Calculated results with some random noise added

Formula; Symmetry; System; Functional; Result
α-quartz SiO2; -; F_O-S_O complex; approximate HSE06; equilibrium binding energy at the conduction band's bottom 0.78 eV
ZrO2; P21/c; migration of interstitial tin, monoclinic, charge 0; approximate r2SCAN; diffusion barrier (along [1 0 1]) 2.35 eV